formula	space group	system	method	remark	result
Hf2AlZn2Cr4Ru9	Pc	-	ML-r2SCAN meta-GGA	-	formation energy -0.24 eV per atom
trigonal Hg6Ir2O7	P3	-	ML-r2SCAN meta-GGA	-	static dielectric constant 14.8
rhombohedral ScNb3O6	R-3c	-	ML-PBE0	-	estimated band gap 2.47 eV
triclinic MnV(NO4)2F2	P-1	-	ML-r2SCAN+U	-	hole mass 5.7 m_e
rhombohedral Ga4C	R-3m	neutral missing Ga atom (V(Ga)), Ga-rich growth conditions	ML-r2SCAN meta-GGA	-	formation energy 0.50 eV
Ag2PdSc2S6	C2/m	-	ML-r2SCAN meta-GGA	-	shear modulus 14.3 GPa
tetragonal Pd15Sb(411) surface	I4/mcm	-	an ML model of the study of adsorption in HSE06+D4 (starting from r2SCAN's structures)	-	adsorption energy of CO by HSE06+D4 -2.32 eV
orthorhombic YNbRh2Bi2	Pmn21	-	ML-r2SCAN meta-GGA	-	mean electron effective mass 0.85 electron masses
monoclinic Y2CoRhO6	P21/c	-	ML-r2SCAN+U	-	hole mass 3.3 m_e
tetragonal NbV2O6(201) surface	P42/mnm	-	ML-r2SCAN meta-GGA	-	work function 5.08 eV
hexagonal Sc3Ti2Ge3(0001) surface	P63/mcm	-	ML-DFT (PBEsol)	-	work function 3.29 eV
triclinic Pb7H12Cl2O	P1	-	ML-r2SCAN+rVV10	-	hole mass 0.92 m_e
β-Al0.25In0.25Ga1.5O3/β-Al0.75Ga1.25O3 on β-Al0.75In0.5Ga0.75O3(001)	-	-	an ML model of a dielectric-dependent hybrid+SOC	this method failed a lab check	electron barrier from the first layer into the second 0.54 eV
trigonal Li2CaTe2(01-11) surface	P-3m1	-	ML-r2SCAN meta-GGA	-	ionization potential 4.89 eV
BaBe2O3	P2/m	(001) surface	ML-r2SCAN meta-GGA	-	ionization potential 4.00 eV
monoclinic Cs3YIn2S6	C2/m	-	ML-r2SCAN+rVV10	-	mean electron effective mass 0.46 electron masses
AlAs1−xPx (x = 0.125)/cadmium sulfide heterostructure, coherently strained to (001)-oriented GaAs	-	-	ML-HSE06+SOC	this method failed a lab check	hole barrier from the first layer into the second 0.92 eV
Ca2RuO6	P42/mnm	interstitial O, in the growth that favours it most	ML-r2SCAN with HSE06 band edges	further charges may be stable	formation energy with Fermi level in mid gap 1.47 eV
CuZn(110) on top of zirconium monosilicide (210)	-	-	ML-r2SCAN+rVV10	this method failed a lab check	work of separation 2.61 J/m²
tetragonal Tb5Ni2Bi	I4/mcm	-	ML-r2SCAN meta-GGA	-	plasma energy in r2SCAN 2.08 eV
1L phosphorene in contact with arsenic(0001)	-	-	ML-r2SCAN+rVV10 with HSE06 band edges	this method failed a lab check	electron barrier 0.61 eV
hexagonal CdS(11-20) surface	P63mc	-	ML-r2SCAN meta-GGA	-	surface energy 0.41 J/m²
glassy Si3As14Te57S26	-	-	an ML model of a learned potential	-	density 4.79 g/cm³
orthorhombic MgScAlO4	Imma	-	ML-r2SCAN meta-GGA	without LO-TO splitting	highest zone-center phonon frequency 722 cm⁻¹
glassy Sb5Se8S87	-	-	ML-r2SCAN+D3	a learned potential made the glass	formation energy 0.03 eV/atom
triclinic Fe12H14Cl6O2Pu	P-1	-	ML-r2SCAN+rVV10	-	estimated band gap 0.23 eV
triclinic C11H16N2O6F	P1	-	ML-r2SCAN+rVV10	-	mean electron effective mass 10.4 electron masses
glassy 67SnO2·33TiO2	-	-	ML-r2SCAN with HSE06's shift	a learned potential made the glass; this method failed a lab check	estimated Tauc gap 3.39 eV
monoclinic Sc2Te3	C2/m	-	ML-r2SCAN meta-GGA	-	mean electron effective mass 0.47 electron masses
amorphous Mg48Hf39Al13 oxide	-	-	ML-r2SCAN+rVV10	a learned potential made the glass	formation energy -3.34 eV/atom
glassy As6Sb21Te31Se42	-	-	ML-r2SCAN+rVV10	a learned potential made the glass	density 5.32 g/cm³
Ba2SnO4	Pbam	neutral Sn vacancy, Sn-rich	ML-r2SCAN meta-GGA	-	formation energy 9.14 eV